At the ML-r²SCAN with HSE06 band edges level, NbB/CdTe (001) (remark: this method failed a lab check) shows an electron barrier height of 0.52 eV.

At the ML-r²SCAN with HSE06 band edges level, NiB/F-terminated diamond (111) (remark: this method failed a lab check) shows an electron barrier height of 1.02 eV.

At the ML-r²SCAN with HSE06 band edges level, ZrZn2 on AlGaN2(000-1) (remark: this method failed a lab check) shows an electron barrier height of 1.84 eV.

According to ML-r²SCAN with HSE06 band edges, YRh/Si (001) (remark: this method failed a lab check) has an electron barrier height of 0.25 eV.

According to ML-r²SCAN with HSE06 band edges, PdGe/GaN (000-1) (remark: this method failed a lab check) has an electron barrier height of 1.33 eV.

At the ML-r²SCAN with HSE06 band edges level, Pd2Ga/c-BN (110) (remark: this method failed a lab check) shows an electron barrier height of 2.49 eV.

According to ML-r²SCAN with HSE06 band edges, EuSi2/GaN (000-1) (remark: this method failed a lab check) has an electron barrier height of 0.71 eV.

According to ML-r²SCAN with HSE06 band edges, Ti4P3 on AlGaN2(0001) (remark: this method failed a lab check) has an electron barrier height of 1.06 eV.

According to ML-r²SCAN with HSE06 band edges, TiNi/SiGe (110) (remark: this method failed a lab check) has an electron barrier height of 0.54 eV.

According to ML-r²SCAN with HSE06 band edges, Co2Si on SiGe(001) (remark: this method failed a lab check) has an electron barrier height of 0.72 eV.

At the ML-r²SCAN with HSE06 band edges level, PtBi2/H-terminated diamond (111) (remark: this method failed a lab check) shows an electron barrier height of 4.77 eV.

According to ML-r²SCAN with HSE06 band edges, ZrNi2Si2 on 3C-SiC(110) (remark: this method failed a lab check) has an electron barrier height of 0.63 eV.